Estimated by a model fitted to DFT

According to ML-estimated HSE06, Cd substituting for Ga beside C on the As site in CuAu-I ordered InGaAs2 in P-4m2 (an ordered alloy) has a binding energy for C_As(-1) + Cd_Ga(-1) → C_As–Cd_Ga(-2) of -0.27 eV. At the estimated HSE06 level, C occupying one W site paired with Y at a site normally held by W at nearest-neighbour distance in 2H-WS2 in P63/mmc shows an association energy for C_W(-1) + Y_W(-2) → C_W–Y_W(-3) of 0.26 eV. At the ML-predicted HSE06 level, a complex of Be substituting for Si and the N-on-Si substitution at nearest-neighbour separation in 4H-SiC in P63mc shows an energy lowering upon pairing, Be_Si(0) + N_Si(+1) → Be_Si–N_Si(+1) of 0.65 eV. At the ML-estimated HSE06 level, Se occupying one Si site immediately neighbouring one Na atom in an interstitial position in silicon shows a complex binding energy, Se_Si(0) + Na_i(+1) + e⁻ → Se_Si–Na_i(0) of 0.57 eV. According to ML-estimated HSE06, S on the O sublattice immediately neighbouring the F_O substitutional defect in α-quartz SiO2 has a pair binding energy at total charge -1 of 0.72 eV. According to ML-estimated HSE06, the first-neighbour pair formed by a single Co interstitial and the Sr-on-Al substitution in θ-Al2O3 has a complex binding energy for total charge +2 of 0.59 eV. According to estimated r2SCAN, Si(O) diffusing via V(O) in the +2 charge state in HfO2 (monoclinic) has an energy barrier for diffusion (excluding formation) of 2.71 eV. According to surrogate r2SCAN, the 0 state of Co_i in ZnTe (zinc-blende) has a migration energy of 0.33 eV. According to ML-predicted HSE06, Br atom at an interstitial site in charge state -1 in Ge in Fd-3m (diamond-cubic) has a hopping barrier for long-range diffusion of 1.24 eV. At the estimated HSE06 level, the Li_Ga-Cr_i pair in wurtzite GaN (remark: shallow levels aren't counted) shows a thermodynamic charge transition level (+2/+1) from the valence band of 0.68 eV. At the ML-predicted HSE06 level, a complex of chlorine in place of one arsenic atom and a gallium vacancy in zinc-blende GaAs in F-43m shows a binding energy (positive if they attract) (between neutral defects) of 3.54 eV. At the ML-r2SCAN level, Cr_int [+3] in ZrO2 in P42/nmc (tetragonal) shows a rate-limiting migration barrier of 2.01 eV.